Learned estimates of DFT results for real and hypothetical materials:

With ML-DFT (r2SCAN), we obtain for hexagonal Ca4In12AgN6 (space group P-62m, hexagonal) a hyperbolic spectral bandwidth Δ(ħω) of 0.063 eV.
With ML-r2SCAN+rVV10, we obtain for YCuS2 (100) [Pnma] with a RbTbS2 (0001) [R-3m] overlayer an interface dipole Δ of -1.75 eV.